## 2L-Ta3SeI7
ML-r2SCAN+rVV10 results
remark: this method failed a lab check
interfacial work of separation: 0.26 J/m2

## Ba2AuUO4 (space group P4/mmm)
ML-r2SCAN results
predicted energy band gap: 0.0 eV

## Pnma Ir3Si4(100) on R-3m Ba2PCl(10-14)
ML-r2SCAN+rVV10 with HSE06 band edges results
remark: this method failed a lab check
φBn: 0.5 eV

## (102)-oriented Ga2O3 surface (space group P-421c, no. 114), from the bulk band edges
ML-HSE06 results
IP: 8.6 eV

## CdSiS3 (space group Pc, no. 7)
ML-r2SCAN results
average electron effective mass: 0.4 m0

## LiTiC2N2O2 (space group C2, no. 5)
ML-DD-r2SCANH with spin-orbit coupling results
predicted energy band gap: 2.8 eV

## Cd16PdAu16 (space group I-43m, no. 217)
ML-r2SCAN results
heat of formation: -0.2 eV per atom

## C2/m CuAl(11-2)/I-42d CuInSe2(101) interface
ML-r2SCAN+rVV10 results
remark: this method failed a lab check
separation work: 1.3 J/m2